Estimates, from a fitted model

Columns: ML-estimated energy gap [eV]; ML-estimated elastic modulus [gigapascals]
Li<sub>2</sub>Al<sub>1.98</sub>In<sub>0.02</sub>GeTe<sub>6</sub> 1.21 31.7
Au<sub>3</sub>Ca<sub>5</sub>O<sub>9</sub>F 2.45 120
InS0.75Te0.25 1.47 45.6
BiLuMo2O9 2.90 91
rubidium barium arsenide (RbBaAs) 1.05 25.0
Pt<sub>3</sub>Se<sub>7</sub>S 0.88 68
CuY<sub>3</sub>GeS<sub>7</sub> 2.50 90
AlAgGe<sub>3</sub>O<sub>0.02</sub>Se<sub>7.98</sub> 2.15 41.3